Estimates for ideal, clean interfaces

Within surrogate r²SCAN+rVV10, R-3m HgIn(01-12) on P-6m2 NbN(10-10) is found to have an interfacial work of separation of 1.08 J/m^2. Within surrogate r²SCAN+rVV10, orthorhombic TaNi3(001)/cubic La(111) is found to have an interfacial work of separation of 3.52 J/m^2. Within surrogate r²SCAN+rVV10, NaCl-type LaBi(100)/tetragonal MoSi2(101) is found to have an interfacial work of separation of 1.56 J/m^2. Within surrogate r²SCAN+rVV10, L21 Co2FeAl(111)/cubic Rb2PtCl6(111) (remark: this method failed a lab check: work of separation) is found to have an interfacial work of separation of 1.21 J/m^2. Within surrogate r²SCAN+rVV10, AlB2-type YbSi2(10-11)/hexagonal Ti2InN(0001) is found to have an interfacial work of separation of 3.53 J/m^2. Within surrogate r²SCAN+rVV10, hexagonal Nb4AlC3(0001)/tetragonal Mo5Si3(101) is found to have an interfacial work of separation of 4.42 J/m^2. CsCl-type YbIn(100)/hexagonal WC(10-10) was studied in surrogate r²SCAN+rVV10, where its interfacial work of separation equals 3.12 J/m^2. P-3m1 PtTe2(0001) on Fm-3m Rh2P(111) was studied in surrogate r²SCAN+rVV10, where its interfacial work of separation equals 1.7 J/m^2. hexagonal Ti(0001)/rhombohedral La2GeI2(0001) was studied in surrogate r²SCAN+rVV10 (remark: this method failed a lab check: work of separation), where its interfacial work of separation equals 0.74 J/m^2. Pm-3n Mo3Si(100) on P-6m2 WC(11-20) was studied in surrogate r²SCAN+rVV10, where its interfacial work of separation equals 5.55 J/m^2. Within surrogate r²SCAN+rVV10, defect chalcopyrite ZnAl2Te4(100)/tetragonal Cu2CdSiTe4(001) is found to have an interfacial work of separation of 0.31 J/m^2. Tl(0001) on WO2(111) (tugarinovite structure) was studied in surrogate r²SCAN+rVV10 (remark: this method has passed no lab check, and failed one on pairs that react), where its interfacial work of separation equals 0.75 J/m^2.